Learned estimates of DFT results for materials that may not exist (not calculations)

We ran ML-r2SCAN+rVV10 with HSE06 band edges on Pm-3m SrTiO3(110) on I-42d MgGeP2(100) and found that its VBO (film − the substrate) is -2.7 eV.
When Zn4SiN4 [P-43m, #215] is calculated with ML-DFT (r2SCAN), the E_f is -0.3 eV/atom.
When a Te_Bi center in Hf3Ni4Bi4 [I-42m, #121] is calculated with ML-hybrid DFT (HSE06) (remark: further charges may be stable), the transition level ε(+1/0) measured from the VBM is 0.5 eV.
When an a-Nd0.9B0.1O1.5/4H-SiC gate stack is calculated with ML-r2SCAN with hybrid band edges (remark: a learned potential made the glass; this method failed a lab check; 4f levels left out), the conduction band discontinuity (insulator minus the semiconductor) is 0.0 eV.
When ordered MgTe0.25S0.75 [R3m, #160] is calculated with ML-r2SCAN and r2SCAN+rVV10, the ε(0) is 7.
When a cubic ZrO2 (111)/trigonal Te (10-10) junction is calculated with ML-r2SCAN+rVV10 with HSE06 band edges, the VBO (film − the substrate) is -3.0 eV.
We ran ML-r2SCAN with HSE06 band edges on a ScCu/SiGe (001) stack (remark: this method failed a lab check) and found that its Schottky barrier Φn is 0.3 eV.
When Sr2Rh3PtBi4 [Cmcm, #63] is calculated with ML-r2SCAN+rVV10, the shear modulus of elasticity is 22 GPa.
When amorphous Sb37Ge6Se57 is calculated with ML-r2SCAN+rVV10 (remark: a learned potential made the glass), the formation energy per atom is -0.2 eV/atom.
When TiC [Fm-3m, #225] is calculated with ML-DFT (r2SCAN), the direction-averaged coefficient of linear thermal expansion (CLTE) at 300 K is 6 ppm/°C.
When the (010) La2Cu3 surface [Cmcm, #63] is calculated with an ML model of the study of adsorption in HSE06 (starting from r2SCAN's structures), the ΔE_ads(CO) at the HSE06 level is -1.7 eV.
We ran ML-DFT (r2SCAN) on RbCdF3 [Pm-3m, #221] and found that its bulk modulus K is 66 GPa.
We ran ML-DFT (r2SCAN) on a neutral V_Sr center in Sr4Ru3O10 [Cmce, #64] (Sr-rich) and found that its energy of formation is 5.7 eV.
When MgZr2Ni3 [P4/mmm, #123] is calculated with ML-DFT (r2SCAN), the bulk modulus K is 118 GPa.
When a TaCr2/AlN (10-10) stack is calculated with ML-r2SCAN with HSE06 band edges (remark: this method failed a lab check), the Schottky barrier Φn is 2.5 eV.
We ran ML-DFT (r2SCAN) on Co5Ni2 [C2/m] and found that its E_f is 0.0 eV/atom.
We ran ML-DFT (r2SCAN) on the (110) ordered Zn2Ga0.5Al2.5S6 surface [P1, #1] and found that its specific surface energy is 0.5 J/m².
When the (01-12) surface of Li4Th3B3C12 [R32] is calculated with ML-DFT (r2SCAN), the CO adsorption energy using the regularized-restored SCAN (r²SCAN) functional is -1.6 eV.
We ran ML-r2SCAN+rVV10 on the Cd (0001)–ζ-Fe2N-structured Mo2C (111) interface (remark: this method failed a lab check) and found that its work of separation is 2.3 J/m².
We ran ML-hybrid DFT (HSE06) on ThZr2O6 [C2/c] and found that its ε(0) is 21.
When (Mo,Pr)Ox-inserted amorphous SiO2/HfO2 (inserted cations: 75% Mo, 25% Pr) is calculated with ML-DFT (r2SCAN) (remark: a learned potential made the glass; this method failed a lab check; the HfO2 is largely crystalline), the ΔVth is -0.36 V.
When bilayer NbRhSe4 is calculated with ML-r2SCAN+rVV10 (remark: this method failed a lab check), the work of separation is 0.35 J/m².
We ran ML-DFT (r2SCAN) on Ag2HgVSe4 [C2/c, #15] (T = 300 K) and found that its isotopically pure lattice thermal conductivity is 0.4 W/(m K).
When KAuBr4 [P21/c, #14] is calculated with ML-r2SCAN+rVV10, the conduction-band effective mass is 1.4 m_0.
When Hg in Ir at 500 K is calculated with ML-DFT (r2SCAN), the intergranular segregation free energy is -1.0 eV.
We ran ML-DFT (r2SCAN) on AgBi3PbSeO5 [C2/m, #12] and found that its shear modulus of elasticity is 18 GPa.
When the (0001) AcRh3 surface [P63/mmc, #194] is calculated with ML-DFT (r2SCAN), the r2SCAN-calculated sulfur adsorption energy ΔE_S is -2.8 eV.
When a V_Sb center in Mg2Al3Sb3TeSe4 [P-1, #2] is calculated with ML-r2SCAN+rVV10 with HSE06 band edges (remark: further charges may be stable), the transition level ε(0/−1) measured from the VBM is 0.7 eV.
We ran ML-r2SCAN+rVV10 on 1L-PtTe2 supported on PtTe and found that its energy per unit area to separate the interface into unrelaxed slabs is 0.4 J/m².
When a S_Y center in CsYSiS4 [P212121, #19] is calculated with ML-hybrid DFT (HSE06) (remark: further charges may be stable), the transition level ε(0/−1) measured from the VBM is 1.5 eV.
When a Li_Zn center in ZnAl2GeN4 [I-42m, #121] is calculated with ML-r2SCAN with HSE06 band edges (remark: further charges may be stable), the transition level ε(0/−1) measured from the VBM is 1.0 eV.
When the (100) surface of MgCdGaAgF12 [P1] (from the bulk band edges) is calculated with ML-r2SCAN+U, the VBM depth below vacuum is 9.8 eV.